compound, space group, functional, result
CuInGa, C2/m, ML-r2SCAN meta-GGA, ρλ along the most favorable axis 8.8 ×10⁻¹⁶ Ω m²
BaMnIn5, P4/mmm, ML-r2SCAN meta-GGA, magnetic moment 0.001 μB per atom
Si11H21O2P, P-1, ML-r2SCAN+rVV10, electron effective mass m_n* (density of states) 3.3 m_e
Zn2Ga(TiN3)(TiN2), P1, ML-r2SCAN meta-GGA, average volume per atom 12.0 Å^3/atom
TcMn2C, Cmcm, ML-r2SCAN meta-GGA, density of states at the Fermi level 0.561 per eV per atom
Nd(SO3)Cl, Pnma, ML-r2SCAN shifted to the HSE06 gap, absorption threshold for vertical transitions at α = 1 μm⁻¹ 6.23 eV
CuGaTiFe3, P21/m, ML-HSE06 hybrid DFT, predicted band gap in the presence of spin-orbit coupling 0.06 eV
SrCa3Cu4, Pmm2, ML-r2SCAN meta-GGA, imaginary dielectric function ε_2 (interband only) at 0.75 eV 35.5